Machine-learning estimates, not calculations

Calculations on the SnF3 (111)/Tl2O (0001) interface with estimated r²SCAN+rVV10 yield an interface separation energy of 0.26 J/m².